Estimated by a model fitted to DFT

ML-estimated hybrid DFT (HSE06) predicts that an interstitial copper atom paired with an interstitial oxygen atom in Si (remark: shallow levels aren't counted) has a transition level above valence band (+1/0) of 1.07 eV. ML-estimated hybrid DFT (HSE06) predicts that In on Hf's site next to interstitial O in monoclinic HfO2 (space group P21/c) (remark: shallow levels aren't counted) has a transition level above valence band (+1/0) of 1.25 eV. surrogate hybrid DFT (HSE06) gives zirconium on the zinc site paired with an interstitial chromium atom in GaInO4Zn (space group P2/m) (alloy in an ordered configuration) a binding energy (positive if they attract) (Zr_Zn(+2) + Cr_i(0) → Zr_Zn–Cr_i(+2)) of 0.34 eV. ML-predicted DFT (r2SCAN) predicts that beryllium diffusing interstitially in C (space group Fd-3m) (diamond-cubic, +2 charge state) has a migration barrier of 1.25 eV. estimated hybrid DFT (HSE06) gives iodine on the oxygen site paired with lithium on the zirconium site in monoclinic O2Zr a binding energy (positive if they attract) (I_O(+1) + Li_Zr(-1) → I_O–Li_Zr(0)) of 2.88 eV. ML-predicted hybrid DFT (HSE06) gives an arsenic-on-boron antisite paired with an interstitial fluorine atom in zinc-blende AsB (remark: shallow levels aren't counted) a transition level above valence band (+1/0) of 1.36 eV. ML-hybrid DFT (HSE06) gives oxygen on the selenium site paired with zinc on the tungsten site in 2H-Se2W (remark: shallow levels aren't counted) a transition level above valence band (-2/-3) of 1.21 eV. ML-hybrid DFT (HSE06) predicts that barium on the indium site paired with calcium on the indium site in bixbyite In2O3 (space group Ia-3) (remark: shallow levels aren't counted) has a transition level above valence band (-1/-2) of 1.49 eV. ML-estimated hybrid DFT (HSE06) predicts that gallium on the silicon site paired with lithium on the silicon site in alpha-quartz O2Si has a binding energy (positive if they attract) (Ga_Si(0) + Li_Si(+1) → Ga_Si–Li_Si(+1)) of 1.89 eV. ML-predicted hybrid DFT (HSE06) gives lutetium on the indium site paired with an indium vacancy in InP (remark: shallow levels aren't counted) a transition level above valence band (-1/-2) of 0.7 eV. ML-hybrid DFT (HSE06) predicts that carbon on the nitrogen site paired with an interstitial sodium atom in cubic BN has a binding energy (positive if they attract) (C_N(0) + Na_i(+1) → C_N–Na_i(+1)) of 0.44 eV. ML-predicted hybrid DFT (HSE06) gives chlorine on the silicon site paired with gallium on the silicon site in 4H-CSi (space group P6_3mc) (remark: shallow levels aren't counted) a transition level below conduction band (-1/-2) of 0.22 eV. surrogate hybrid DFT (HSE06) predicts that C on Hf's site next to Re on Hf's site in HfZrO4 (space group Pc) (an ordered alloy) (remark: shallow levels aren't counted) has a transition level above valence band (0/-1) of 4.1 eV. ML-DFT (r2SCAN) gives bismuth diffusing interstitially in Al2O3 (space group C2/m) (θ-phase, +1 charge state) a migration barrier of 0.91 eV. estimated hybrid DFT (HSE06) gives Ga on O's site next to interstitial N in anatase TiO2 (space group I41/amd) (remark: shallow levels aren't counted) a transition level above valence band (+2/0) of 2.87 eV. surrogate DFT (r2SCAN) gives barium diffusing interstitially in Al5O12Y3 (space group Ia-3d) (garnet, +2 charge state) a migration barrier of 1.33 eV. estimated hybrid DFT (HSE06) predicts that lanthanum on the molybdenum site paired with a sulfur vacancy in 2H-MoS2 (space group P6_3/mmc) has a binding energy (positive if they attract) (La_Mo(+1) + v_S(0) → La_Mo–v_S(+1)) of 1.41 eV. ML-DFT (r2SCAN) predicts that sulfur diffusing interstitially in GaSb (-2 charge state) has a migration barrier of 1.15 eV. ML-hybrid DFT (HSE06) predicts that interstitial Be next to interstitial Be in wurtzite GaN (space group P63mc) (remark: shallow levels aren't counted) has a transition level above valence band (+2/+1) of 3.04 eV. ML-predicted hybrid DFT (HSE06) predicts that a lanthanum vacancy paired with an interstitial cobalt atom in A-La2O3 has a binding energy (positive if they attract) (v_La(-1) + Co_i(+3) → v_La–Co_i(+2)) of 2.4 eV. ML-predicted DFT (r2SCAN) gives diffusion of the Si_{O}-V_{O} complex in O3Y2 (space group Ia-3) (bixbyite, -2 charge state) a migration barrier of 3.06 eV. ML-hybrid DFT (HSE06) predicts that a silicon-on-nitrogen antisite paired with tantalum on the silicon site in beta-N4Si3 (space group P6_3/m) (remark: shallow levels aren't counted) has a transition level above valence band (+4/+3) of 0.73 eV. ML-predicted DFT (r2SCAN) gives phosphorus diffusing interstitially in CdTe (-1 charge state) a migration barrier of 0.71 eV. estimated hybrid DFT (HSE06) predicts that K migration by the interstitial mechanism in Ge (space group Fd-3m) (diamond-cubic, charge +1) has a migration barrier of 1.33 eV.